Estimates for ideal, clean interfaces

Formula & Method & Remark & Ideal work of separation (W$_{sep}$) [J/m^2] \\
\hline
tetragonal W$_2$B(101)/hexagonal CaIn$_2$P$_2$(0001) & surrogate r2SCAN+rVV10 & this method failed a lab check: work of separation & 2.5 \\
monoclinic Al$_2$O$_3$(100)/orthorhombic LaYO$_3$(100) & surrogate r2SCAN+rVV10 & - & 1.27 \\